Surrogate-model predictions

Crystal & Method & Remark & Work per unit area to separate the interface into two free surfaces [J/m²] \\
\hline
antifluorite Ir$_2$P(110)/trigonal MgBr$_2$(0001) junction & ML-estimated r2SCAN+rVV10 & this method failed a lab check: work of separation & 0.28 \\
Pnma Co2Si(100) on Pca21 HfO2(100) & ML-estimated r2SCAN+rVV10 & this method failed a lab check: work of separation & 2.05 \\